Approximate values from a learned model for possibly hypothetical materials.

Q: What does ML-DFT-r2SCAN give for amorphous Ta66Si34 oxynitride with 9% N (remark: a learned potential made the glass)?
A: The formation energy per atom (ΔEf) is -2.73 eV atom⁻¹.

Q: What does ML-DFT-r2SCAN give for Si0.65Y0.35O0.912N0.608 glass (remark: a learned potential made the glass)?
A: The formation energy per atom (ΔEf) is -2.43 eV atom⁻¹.